Predictions of a model fitted to DFT (not simulated directly):

formula, space group, system, functional, remark, result
GaCuCe, "I41md, tetragonal", -, ML-r2SCAN, -, E_f -0.45 eV atom⁻¹
NiNb2Se6, "Cmc21, orthorhombic", -, ML-r²SCAN+rVV10, -, compression modulus 38.6 GPa
CuSc2Si4O12, "P-1, triclinic", -, ML-r2SCAN, without LO-TO splitting, maximum zone-center phonon frequency (no LO-TO splitting) 1121 cm-1
Nb3VHRuO8F9, "C2, monoclinic", -, ML-r²SCAN+rVV10, -, estimated electronic band gap 1.15 eV
HfN(100)/h-BN monolayer junction, -, -, ML-r²SCAN+rVV10, -, unrelaxed interfacial cleavage energy 0.54 J/m2
AgYBaSe2S, "Cmcm, orthorhombic", -, ML-r²SCAN+rVV10, -, compression modulus 55 GPa
CdSrP2O7, "P21/c, monoclinic", "Na_i center, defect formation energy minimized over growth conditions", ML-r²SCAN+rVV10 with HSE06 band edges, further charges may be stable, formation energy with the Fermi level at midgap 0.74 eV
NbN(100)/BiOCl monolayer junction, -, -, ML-r²SCAN+rVV10, -, unrelaxed interfacial cleavage energy 0.79 J/m2
SiSe2F5, C2/m, -, ML-HSE06, -, estimated electronic band gap 1.56 eV
CsMgVO4, Pnma, -, ML-HSE06, -, estimated electronic band gap 5.41 eV
WN on amorphous HfO2, -, -, ML-r2SCAN, a learned potential made the glass, work of separation with slabs frozen at the interface geometry 2.40 J/m2
FrKNiBiAs, P-1, -, ML-r2SCAN, -, optical dielectric constant 9.0
ZnCd4Se5, "I-4, tetragonal", temperature: 300, ML-r2SCAN, -, "lattice contribution to the thermal conductivity at room temperature (directional average, single isotope per element, r2SCAN + BTE) 5.2 W/mK"
Al3Au4Mg, "I4/mmm, tetragonal", -, ML-r2SCAN, -, ωp 7.72 eV
"junction between In0.0625Ga0.9375As0.75Sb0.25 and Ga0.3125Al0.6875As, strained to InP (001)", -, -, ML-HSE06 with spin–orbit coupling, this method failed a lab check, conduction band step from In0.0625Ga0.9375As0.75Sb0.25 to Al0.6875Ga0.3125As 0.47 eV
Cu(AsF6)2, I4/m, -, ML-r²SCAN and r²SCAN+rVV10, -, optical dielectric constant 2.26
Al(100)/MoSSe monolayer (S side down) junction, -, -, ML-r²SCAN+rVV10, -, unrelaxed interfacial cleavage energy 0.49 J/m2
Cd2Dy, "P6/mmm, hexagonal", (10-11)-oriented surface, ML-r2SCAN, -, γ_surf 0.96 J/m2
Td-WTe2/MoTe2 monolayer junction, -, -, ML-r²SCAN+rVV10 with HSE06 band edges, this method failed a lab check, Schottky barrier to the conduction band 0.97 eV
Al2NaAsP2O10, "C2/c, monoclinic", -, ML-r2SCAN, -, compression modulus 103 GPa
glassy Hf18.9Zr9.8Y4.9Si4.2O40.4N21.8, -, -, ML-r²SCAN+rVV10, a learned potential made the glass, density (d) 7.46 g/cm3
Nb10La, "C2/m, monoclinic", -, ML-r2SCAN, -, ωp 4.00 eV
BaCaSi, Pnma, interstitial Cl, "an ML model of the study of a defect (r²SCAN, against HSE06's band edges)", further charges may be stable, defect formation enthalpy at mid-gap EF under the growth conditions most favourable to the defect 1.65 eV
Ag6Zn2Hf3Gd2O14, "P212121, orthorhombic", "neutral V_Hf center, hafnium chemical potential at its upper limit", ML-r2SCAN, -, defect formation energy 13.90 eV
AlGa3N4(010) [Cm] [wurtzite (11-20)]/Ba5Ta4O15(0001) [P-3m1], -, -, ML-r²SCAN+rVV10 with HSE06 band edges, -, valence band step from Ba5Ta4O15 to AlGa3N4 1.84 eV
Mg3Zr2Hf, "Cmmm, orthorhombic", -, ML-r2SCAN, -, ωp 2.83 eV
glassy Hf27.8Zn9Si4.1O31.9N27.2, -, -, ML-r2SCAN, a learned potential made the glass, static dielectric constant ε0 21.0
Al3MgLa2P4, "P-4m2, tetragonal", -, ML-r2SCAN, -, ωp 4.07 eV
SnCdAg2Te4, "I-42m, tetragonal", -, ML-r²SCAN+rVV10, -, E_f -0.21 eV atom⁻¹
C12H17NO5S, "P-1, triclinic", (1-20)-oriented surface, ML-r²SCAN+U, -, γ_surf 0.08 J/m2
Al3Mg9Sr, "C2/m, monoclinic", -, ML-r2SCAN, -, modulus of rigidity (G) 28.9 GPa
Bi4Ag3Y3, "I-43d, cubic", -, ML-r²SCAN+rVV10, -, hole effective mass 0.89 m_0